Estimates, from a fitted model

For each compound: ML-estimated Debye temperature [kelvin]; ML-estimated bulk modulus B [GPa]; ML-estimated formation enthalpy [eV/atom]
Er₀.₇Lu₀.₃N | 477, 188, -1.98
La0.99Y0.01PtSn | 234, 103, -1.10
ScNi₂Ge (Fm3̄m) | 384, 144, -0.66
Ru₀.₅₉Rh₀.₄₁ (Fm3̄m) | 501, 285, 0.01
Sr₃InNiO₆ | 370, 120, -2.43
BaPt₂Sn₉ | 197, 68, -0.45
Al₃Mo₄N₃Sm₂ | 393, 165, -0.75
CoW₃ | 348, 316, 0.06
LaGeTe₃ | 179, 37.6, -0.97
MoS₁.₆₅O₀.₃₅ | 315, 61, -1.07
YPtAs | 264, 121, -1.26
La3O2Ti0.1B1.9N2.9 | 357, 120, -2.31
K₀.₀₃V₀.₉₇Fe₁.₁Sb | 333, 109, -0.22
NaC0.9Ge0.1 | 315, 25.2, 0.07
Al₀.₉₅Sn₀.₀₅ | 410, 75, -0.04
ZnTiRu₂Sb₂ | 320, 135, -0.42
Rb₂H₂RuO₅ | 203, 23.3, -1.35
YbEuO₃ | 380, 149, -3.59
BaGeSe₂ (P2₁/c) | 192, 33.5, -1.29
ScGe₃Ir | 303, 127, -0.63
Nd₂Co₂H₃C₄ | 449, 118, -0.36
CdSiAg₂O₄ | 233, 98, -1.54
B₁.₆₅Hf₂.₃₅Ta₂ | 352, 191, -0.55
NbW | 318, 238, -0.07
DyFe₁.₆₂Al₁.₃₈ | 342, 95, -0.33
Zn₂Os₂O₇ | 476, 194, -1.34
Ca₃Ge₂B₆O₁₆ | 616, 122, -2.77
ZnCuSb | 255, 74, -0.12
CuGaGe₂ | 325, 86, -0.04
YbYAu₄ | 186, 110, -0.81
ZnInCuS₃ | 287, 71, -0.75
W₅AlB₂ | 420, 316, -0.24